formula, space group, theory, remark, result
In₀.₇₅Al₀.₀₆₂₅Ga₀.₁₈₇₅P/Zn₀.₈₁₂₅Mg₀.₁₈₇₅S₀.₁₂₅Se₀.₈₇₅ interface grown on GaAs(110), -, ML-HSE06 + spin-orbit coupling, this method failed a lab check, conduction-band offset (Zn₀.₈₁₂₅Mg₀.₁₈₇₅S₀.₁₂₅Se₀.₈₇₅ minus In₀.₇₅Al₀.₀₆₂₅Ga₀.₁₈₇₅P) 0.1 eV
In₁₂O₁₂Sr₅, I4̄3m, ML-PBEsol, -, G 26 GPa